Estimated by a model fitted to DFT

When I-4 ZnAl2Te4(100) on P63mc InN(11-20) is calculated with ML-r2SCAN+rVV10, the work of separation is 0.53 J/m².
We ran ML-r2SCAN+rVV10 on cubic ZrIr3(100) on top of orthorhombic BaMgF4(010) (remark: this method failed a lab check: work of separation) and found that its work of separation is 1.04 J/m².
When CoAl(110) on B-ended MgB2(10−14) (aluminium diboride structure) is calculated with ML-r2SCAN+rVV10 (remark: this method has passed no lab check, and failed one on pairs that react), the work of separation is 2.52 J/m².
We ran ML-r2SCAN+rVV10 on trigonal Ti3O(0001) on top of cubic Cu3Au(111) and found that its work of separation is 4.05 J/m².
We ran ML-r2SCAN+rVV10 on rhombohedral SrCN2(01-12) on top of orthorhombic PdSe2(001) and found that its work of separation is 0.42 J/m².
We ran ML-r2SCAN+rVV10 on P63/mmc Os(0001) on P-6m2 WC(10-11) and found that its work of separation is 5.12 J/m².
We ran ML-r2SCAN+rVV10 on P-6m2 MoC(11-20) on Imma BaAg2(011) and found that its work of separation is 1.67 J/m².
We ran ML-r2SCAN+rVV10 on L12 ScRh3(100) on top of rhombohedral TlBiTe2(0001) (remark: this method failed a lab check: work of separation) and found that its work of separation is 1.75 J/m².
When cubic LaSe(100) on top of trigonal Ni2In3(01-11) is calculated with ML-r2SCAN+rVV10, the work of separation is 1.31 J/m².
When monoclinic TaTe2(20-1) on top of rhombohedral Bi3Se4(0001) is calculated with ML-r2SCAN+rVV10, the work of separation is 0.26 J/m².
When Pm-3m HfRu(110) on P42/mnm CrO2(100) is calculated with ML-r2SCAN+rVV10, the work of separation is 3.18 J/m².
When Fm-3m K2Te(110) on Pnma Sr3SiO(100) is calculated with ML-r2SCAN+rVV10, the work of separation is 0.43 J/m².